Surrogate-model predictions

With estimated r2SCAN+rVV10, we obtain for orthorhombic Ta3S2 (010)/fcc Al (111) a work of separation (WoS) of 0.52 J/m². Calculations on 1T-PtTe2 (0001)/β-YSF (0001) with estimated r2SCAN+rVV10 (remark: this method failed a lab check: work of separation) yield a work of separation (WoS) of 0.38 J/m². With estimated r2SCAN+rVV10, we obtain for rock-salt TbTe (100)/tetragonal Nb3Si2 (100) a work of separation (WoS) of 1.77 J/m². Calculations on P6/mmm ThIr5(11-21) on P63/mmc AlTi4N3(0001) with estimated r2SCAN+rVV10 yield a work of separation (WoS) of 5.64 J/m². Calculations on Fd-3m LiGa(100) on Pm-3m SrTl(110) with estimated r2SCAN+rVV10 yield a work of separation (WoS) of 1.27 J/m². With estimated r2SCAN+rVV10, we obtain for Fm-3m Al(110) on Fd-3m ScNi2(110) a work of separation (WoS) of 4.35 J/m². Calculations on tetragonal Rb2CaH4 (001)/cubic Rb2O (100) with estimated r2SCAN+rVV10 yield a work of separation (WoS) of 0.26 J/m². Calculations on a Cu (001)/FeSi-structured CoSi (001) stack with estimated r2SCAN+rVV10 (remark: this method has passed no lab check, and failed one on pairs that react) yield an interfacial cleavage energy of 3.18 J/m². Calculations on cubic SiGe (110)/cubic Rb2Se (110) with estimated r2SCAN+rVV10 yield a work of separation (WoS) of 0.8 J/m². Calculations on P4/mmm MnPt(001) on I4/mmm MoSi2(001) with estimated r2SCAN+rVV10 yield a work of separation (WoS) of 3.55 J/m². Calculations on cubic TbHg (110)/orthorhombic Rb2ZnCl4 (010) with estimated r2SCAN+rVV10 (remark: this method failed a lab check: work of separation) yield a work of separation (WoS) of 0.69 J/m². Calculations on I4/mcm Mo2B(101) on Immm Ti3B4(001) with estimated r2SCAN+rVV10 yield a work of separation (WoS) of 4 J/m². Calculations on I4/mcm Nb5Ge3(211) on Fm-3m PbS(111) with estimated r2SCAN+rVV10 (remark: this method failed a lab check: work of separation) yield a work of separation (WoS) of 1.41 J/m². Calculations on tetragonal Sr2Nb5O9 (001)/cubic LuMg (100) with estimated r2SCAN+rVV10 yield a work of separation (WoS) of 2.42 J/m². Calculations on Cu3Au(111) on Li2SiO3(100) (lithium metasilicate structure) with estimated r2SCAN+rVV10 (remark: this method failed a lab check: a work of adhesion's change between two substrates) yield an interfacial cleavage energy of 0.56 J/m². With estimated r2SCAN+rVV10, we obtain for hexagonal BaAgSb (10-12)/orthorhombic BaCu2Se2 (001) a work of separation (WoS) of 1.35 J/m².